# ML estimates for materials that may not exist (not calculations)

ML-DFT-r2SCAN run on ZnDyAgO3 (100) surface (space group P21/m), from the bulk band edges (remark: 4f levels left out) finished: ionisation energy = 5.60 eV
ML-DFT-HSE06 run on In6Ga7SbP14 (space group R3), (01-12) surface, from the bulk band edges finished: ionisation energy = 5.10 eV
ML-DFT-HSE06 run on CuScCr4Se8 (110) surface (space group F-43m), from the bulk band edges finished: ionisation energy = 5.89 eV
ML-DFT-r2SCAN run on RbCs2SnF5 (space group P4/mbm), (201) surface, from the bulk band edges finished: ionisation energy = 4.24 eV
ML-DFT-r2SCAN run on Zn2ScSbO6 (space group C2/c), (11-2) surface, from the bulk band edges finished: ionisation energy = 7.19 eV
ML-DFT-HSE06 run on SrTeO4 (101) surface (space group I41/amd), from the bulk band edges finished: ionisation energy = 6.87 eV
ML-DFT-HSE06 run on sodalite-type Mg4P6N12S (100) surface, from the bulk band edges finished: ionisation energy = 6.96 eV
ML-DFT-HSE06 run on Mn2ThO4 (110) surface (space group P4322), from the bulk band edges finished: ionisation energy = 4.75 eV
ML-DFT-r2SCAN run on SrSO4 (space group Cmcm), (001) surface, from the bulk band edges finished: ionisation energy = 7.28 eV
ML-DFT-r2SCAN run on Ca5VWN6 (space group Cm), (001) surface, from the bulk band edges finished: ionisation energy = 2.64 eV
ML-r2SCAN+rVV10 run on CsBaPS4 (space group Pnma), (101) surface, from the bulk band edges finished: ionisation energy = 4.95 eV
ML-DFT-HSE06 run on Ba4LiAuO6 (110) surface (space group Cmcm), from the bulk band edges finished: ionisation energy = 3.88 eV
ML-r2SCAN+U run on Be4Tl3Co3Si10O33 (100) surface (space group I-4m2), from the bulk band edges finished: ionisation energy = 7.73 eV
ML-DFT-r2SCAN run on MgSnO3 (02-21) surface (space group R3c), from the bulk band edges finished: ionisation energy = 7.64 eV
ML-DFT-HSE06 run on C4H5ClN2O4 (10-2) surface (space group P21/c), from the bulk band edges finished: ionisation energy = 7.56 eV
ML-DFT-r2SCAN run on K2UW2O10 (010) surface (space group Pnma), from the bulk band edges finished: ionisation energy = 5.92 eV